Surrogate-model predictions

[estimated r²SCAN+rVV10] Cmmm Ta5B6(010) on Fm-3m TaC(100): work of separation W_sep = 5 J/m^2
[estimated r²SCAN+rVV10] Ca2Ga2O5(010) (Ima2) with a LiPd(0001) (P-6m2) overlayer (remark: this method failed a lab check: work of separation): work of separation W_sep = 2.4 J/m^2
[estimated r²SCAN+rVV10] RbHoO2(0001) (R-3m) with a BAs(111)B (F-43m) overlayer: work of separation W_sep = 0.5 J/m^2
[estimated r²SCAN+rVV10] ScS(100) (Fm-3m) with a Mg(0001) (P63/mmc) overlayer: work of separation W_sep = 0.8 J/m^2
[estimated r²SCAN+rVV10] PrHg(111) (Pm-3m) with a Pt3Si(110) (C2/m) overlayer: work of separation W_sep = 3.7 J/m^2
[estimated r²SCAN+rVV10] P63/mmc Ti(0001) on R-3m B6As(0001) (remark: this method failed a lab check: work of separation): work of separation W_sep = 5.2 J/m^2
[estimated r²SCAN+rVV10] CuPd(110) on CaO(110) (rock salt structure) (remark: this method failed a lab check: a work of adhesion's change between two substrates): work of separation W_sep = 1.7 J/m^2
[estimated r²SCAN+rVV10] Ti3SiC2(0001) (P63/mmc) with a NiSb(10-10) (P63/mmc) overlayer: work of separation W_sep = 3.1 J/m^2
[estimated r²SCAN+rVV10] ZnO(11-20) (P63mc) with a Bi2TeO6(010) (Cmce) overlayer: work of separation W_sep = 2.2 J/m^2
[estimated r²SCAN+rVV10] C2/m CoGe(001) on Fm-3m Ac(111): work of separation W_sep = 3.2 J/m^2
[estimated r²SCAN+rVV10] Pt2Si3(0001) (P63/mmc) with a SrTl(100) (Pm-3m) overlayer: work of separation W_sep = 2.1 J/m^2
[estimated r²SCAN+rVV10] P21/m TaSe3(10-2) on P63/m Nb3Se4(10-10): work of separation W_sep = 1.4 J/m^2